Estimates, from a fitted model

# ML-estimated ΔH_f [eV/atom]; ML-estimated thermal conductivity [W m⁻¹ K⁻¹]
Na2SnF6, -2.92 3.46
Ba2YbEuCl10, -2.70 1.00
Na2PtCl4 (P4/mmm), -1.45 1.08
YAgF4, -3.32 1.60
BeH8N4I2, -0.34 1.62
AgBiO2, -0.85 1.75
Li2CdO2 (P-3m1), -1.77 5.9
Bi7.6Er1.5ReSe29.4 (Fm-3m), -0.33 0.57
BiO3Tb (Pnma), -2.54 1.33
HSN3, 0.44 2.96
LiICl2, -1.10 1.00
Cs3Eu3Tl12S2I20, -1.02 0.294
TlSn2Br5 (I4/mcm), -0.87 0.399
Yb2Eu2Ru4Pt3Pb5, -0.47 7.8
PrPtSi, -1.16 6.0
Fe0.9616Co0.0614Sb, -0.09 3.89
MgCrS4, -0.91 2.58
Cl2O, 0.02 2.39
Ba2As2S7, -1.04 1.09
Yb2Si2C, -0.58 7.1
Ba7In2S6F8, -2.97 1.32
Cs2NaLaI6, -1.74 0.416
TiCu2, -0.11 31.3
Na2NbF7, -3.21 1.56